Estimates, from a fitted model

Columns: ML-estimated elastic constant C11 [gigapascals]; ML-estimated point of fusion [K]
potassium hexabromopalladate(IV) (K2PdBr6): 22, 690
Er2NiO4 (I4/mmm, tetragonal): 280, 2200
ScAgSe2: 100, 1400
AgRu3: 370, 1800